ML-r2SCAN gives RbRaCdSe3O10 in P-1, No. 2 a m_e* of 4 m₀.

ML-r2SCAN predicts that Li6Zr2O7 in R3, No. 146 has a m_e* of 1.6 m₀.

ML-r²SCAN+rVV10 gives Ag15Nb2V3O20 in P-42m, No. 111 a m_e* of 0.9 m₀.

ML-r²SCAN+U predicts that NiRh2O4 (nickel rhodite) in Imma, No. 74 has a m_e* of 1.0 m₀.

ML-r²SCAN, without spin-orbit coupling, over all directions predicts that Hf(GeN2)2 in Pbcn, No. 60 has a m_e* of 0.5 m₀.

ML-r²SCAN+rVV10 predicts that C3H9F3GaOP in Cc, No. 9 has a m_e* of 1.0 m₀.

ML-r²SCAN+rVV10 predicts that NH4AlF4 (ammonium tetrafluoroaluminate) in P4_2/mbc, No. 135 has a m_e* of 0.5 m₀.

ML-r2SCAN predicts that ordered BaZr0.75Ti0.25O3 in I4mm, No. 107 has a m_e* of 0.8 m₀.

ML-r2SCAN predicts that Li3NpU2Br2ClF12 in C2/m, No. 12 has a m_e* of 22 m₀.

ML-r2SCAN gives olivine-type sodium tetrachlorozincate a m_e* of 0.5 m₀.

ML-r2SCAN gives RbNiBO3 in P2_13, No. 198 a m_e* of 17 m₀.

ML-r2SCAN predicts that BaThP2 in R-3m has a m_e* of 0.28 m₀.

ML-r²SCAN+U gives CaTiV(AsO4)3 in Cc, No. 9 a m_e* of 14 m₀.

ML-r²SCAN+rVV10 gives BaCd2AsP in P3m1, No. 156 a m_e* of 0.12 m₀.

ML-r2SCAN predicts that MgBe4O5 in R3m has a m_e* of 0.5 m₀.

ML-r2SCAN predicts that SnF3 in Fm-3m, No. 225 has a m_e* of 0.6 m₀.

ML-r2SCAN predicts that CuCaSnO4 in Imma, No. 74 has a m_e* of 3 m₀.

ML-r²SCAN+rVV10 gives C7H5BrO5Pb in P2_1/c, No. 14 a m_e* of 4 m₀.

ML-r²SCAN+rVV10 predicts that SrIn2Se2S2 in Cccm, No. 66 has a m_e* of 0.3 m₀.

ML-r²SCAN+rVV10 gives RbBO3 in Pnnm, No. 58 a m_e* of 3 m₀.

ML-r²SCAN, without spin-orbit coupling, over all directions predicts that ordered Ge0.5Si0.5S2 in P2_1/c, No. 14 has a m_e* of 0.9 m₀.

ML-r²SCAN+rVV10 predicts that KGd3O4Br2 in Cmce, No. 64 has a m_e* of 2.7 m₀.

ML-r²SCAN+rVV10 gives C14H10Cl2Cu2B4 in P2_1/c, No. 14 a m_e* of 4 m₀.

ML-r²SCAN+U predicts that PbScO(BO3) in Pmm2, No. 25 has a m_e* of 0.8 m₀.